ML-r2SCAN predicts that W in dilute solid solution in Mn (space group I-43m, cubic) has a heat of solution from its element of 0.3 eV.
ML-r2SCAN gives Al in dilute solid solution in Y (space group Im-3m, cubic) a heat of solution from its element of -0.7 eV.